Approximate values from a learned model for materials that may not exist:

When β-Al1.5Ga0.5O3/β-Al1.25In0.25Ga0.5O3 on β-Al0.25In0.25Sc1.5O3(010) is calculated with an ML model of a dielectric-dependent hybrid + spin-orbit coupling (remark: this method failed a lab check), the CBO (β-Al1.25In0.25Ga0.5O3 relative to β-Al1.5Ga0.5O3) is -0.73 eV.

When amorphous Si19.5B11.1K9.1O60.2 is calculated with ML-r2SCAN with HSE06's shift (remark: a learned potential made the glass; this method failed a lab check), the estimated E_Tauc is 6.76 eV.

We ran an ML model of the study of a defect (r2SCAN, against HSE06's band edges) on the point defect W_Ge in Sr4GeN4 [C2/c] (remark: further charges may be stable) and found that its defect formation enthalpy at mid-gap EF under the growth conditions most favourable to the defect is -0.21 eV.

We ran ML-r2SCAN on a learned potential's paths on diffusion of interstitial Re in Hf2Re4Si5 [Ibam] (path: the easiest) and found that its activation energy for migration is 1.26 eV.

We ran ML-r²SCAN on crystalline HfVN2 on amorphous ZrO2 (remark: a learned potential made the glass) and found that its W_sep (unrelaxed) is 2.59 J/m².

When W on Zn's site in Zn4V2O9 [P21] (in the growth that favours it most) is calculated with ML-r2SCAN with HSE06 band edges (remark: further charges may be stable), the formation energy (EF = Eg/2) is 0.53 eV.

When Cl on O's site in Sr2P6O17 [P21] (in the growth that favours it most) is calculated with ML-r2SCAN with HSE06 band edges (remark: further charges may be stable), the formation energy (EF = Eg/2) is 1.56 eV.

When the ScAlN2(100) [wurtzite (11-20)]/Ca2Ga2O5(010) interface is calculated with ML-r2SCAN+rVV10 with HSE06 band edges, the VBO (ScAlN2 relative to Ca2Ga2O5) is 1.44 eV.

When the HfSe2(0001)/BaSnO3(100) interface is calculated with ML-r2SCAN+rVV10 with HSE06 band edges, the VBO (HfSe2 relative to BaSnO3) is 0.58 eV.

We ran ML-r²SCAN on the lutetium–silicon anti-site defect pair in X1-LSO (charge: 0) and found that its antisite pair formation energy (nearby sites) is 4.75 eV.

We ran ML-r²SCAN on Rh2CdGe [P4/mmm] and found that its estimated band-gap energy is 0.00 eV.

When Ag2GaSbS4 [Pmn21] is calculated with ML-r2SCAN+rVV10, the shear modulus μ is 14.5 GPa.

When Li2PdO2(011) with a Pd(110) overlayer is calculated with ML-r2SCAN+rVV10 (remark: this method failed a lab check), the work of separation (WoS) is 1.44 J/m².

When Bi2TeO6(010) with a trigonal GeO2(10-10) overlayer is calculated with ML-r2SCAN+rVV10 (remark: this method failed a lab check), the work of separation (WoS) is 2.56 J/m².

We ran ML-r²SCAN on Hf9In2As8 [R-3m] and found that its shear modulus μ is 54 GPa.

We ran ML-HSE06 on As on Ta's site in CsTaAs2 [I-42d] (remark: further charges may be stable) and found that its trap level Et − Ev (0/+) is 0.25 eV.

We ran ML-HSE06 on O2Sc3As3 [P63/mcm] and found that its estimated band-gap energy is 0.00 eV.

We ran ML-HSE06 on the point defect Ge_Bi in YBi2O4Br [P4/mmm] (remark: further charges may be stable) and found that its trap level Et − Ev (0/+) is 1.32 eV.

When KPt3Ga2 [P6/mmm] is calculated with ML-r²SCAN, the plasma frequency is 5.62 eV.

When ErMg(110) on InOF(101) is calculated with ML-r2SCAN+rVV10 with HSE06 band edges (remark: this method failed a lab check; 4f levels left out), the barrier height ΦBn is -0.49 eV.

We ran ML-r2SCAN on a learned potential's paths on Na vacancy diffusion in KNaMo3O10 [Pnma] (ion charge: 1, path: the easiest) and found that its activation energy for migration is 1.27 eV.

When Sc13MnGa5Ge14W7 [I-4m2] is calculated with ML-r²SCAN, the bulk resistivity at room temperature is 89 μΩ cm.

We ran ML-r2SCAN+rVV10 with HSE06 band edges on the orthorhombic BaTiO3(100)/AgCd2GaS4(100) interface and found that its VBO (BaTiO3 relative to AgCd2GaS4) is -1.52 eV.

When ReAs4SeS31 [P1] is calculated with ML-r2SCAN+D4, the shear modulus μ is 5.7 GPa.

We ran ML-r²SCAN on Cs3Ga6H12Se4Br [P63mc] and found that its static k value is 6.7.

When Ra3Hf3H4C4N14 [P-1] is calculated with ML-HSE06, the high-frequency dielectric constant ε∞ is 4.15.

We ran ML-r2SCAN+U and HSE06 on Mn3Ga2Ge3BO15 [Pnnm] and found that its high-frequency dielectric constant ε∞ is 3.49.

When Ba solute in Al at 850 K is calculated with ML-r²SCAN, the segregation free energy at grain boundaries (ΔF_seg) is -2.20 eV.

When Mo3In on top of a-ZrO2 is calculated with ML-r²SCAN (remark: a learned potential made the glass; this method failed a lab check), the metal gate effective work function is 4.06 eV.

We ran ML-r²SCAN on a dilute Rh solute in Bi [Im-3m] and found that its solution energy relative to the elemental solute is 0.49 eV.

When CsU2 [P63/mmc] is calculated with ML-r²SCAN, the bulk resistivity at room temperature is 96 μΩ cm.

We ran ML-r²SCAN on Pd solute in Co at 600 K and found that its segregation free energy at grain boundaries (ΔF_seg) is -0.31 eV.